# Surrogate-model predictions for materials that may not exist

Calculations on Ba3HoRhO6 (R-3c) with ML-r2SCAN yield a centre of the most intense infrared absorption band of 398 cm-1.